Estimates, from a fitted model

# ML-estimated electrical resistivity ρ [μΩ cm]; ML-estimated Debye temperature Θ_D [K]; ML-estimated shear modulus [GPa]; ML-estimated formation enthalpy [eV/atom]; ML-estimated highest phonon frequency [cm-1]
DyPb₂Au₂: 42.3 141 21 -0.46 151
Yb₂InNiGe₂: 88 241 39 -0.70 251
Fe2.78V0.22Ge: 173 396 63 -0.13 318
SmCuGe: 92 310 49 -0.70 227
Sr3Fe4Sn13: 169 232 31 -0.28 207
Mn₀.₀₂Cu₀.₉₈: 3.43 341 49 0.01 257
MnCo₂As: 39.3 385 72 -0.25 261
YbPd₀.₅Pt₁.₅Sn: 51 190 37 -0.92 209
Co1.25Si0.03Ge0.97: 114 404 77 -0.21 357
Ce₀.₉₃Nd₀.₀₇Ir₆: 43.2 265 100 -0.29 243
La₀.₇₄₃Fe₃.₃Co₀.₇Sb₁₂ (space group Im-3, no. 204): 172 299 57 -0.20 252
InCaBi: 60 166 19 -0.58 175
YVAs3: 184 308 51 -0.85 291
HfTi₂In: 68 285 48 -0.22 238
La₂CeMgCo₅: 121 206 23 -0.19 300
AgSe: 132 152 11 -0.10 201